Surrogate-model predictions

ML-predicted r²SCAN+rVV10 predicts that P213 PdGa(100) grown on I4/mcm Ni2B(101) has an ideal work of separation (W_sep) of 3.16 J/m2.

ML-predicted r²SCAN+rVV10 predicts that Pm-3m LaPb3(100) grown on F-43m BN(100) (remark: this method failed a lab check: work of separation) has an ideal work of separation (W_sep) of 1.89 J/m2.

ML-predicted r²SCAN+rVV10 gives Cmcm Fe3Al2Si4(010) grown on Pnma Ca2Si(001) (remark: this method failed a lab check: work of separation) an ideal work of separation (W_sep) of 1.8 J/m2.

ML-predicted r²SCAN+rVV10 predicts that R32 Ni3Se2(10-11) on I4/m Ti5Se4(110) has an ideal work of separation (W_sep) of 0.95 J/m2.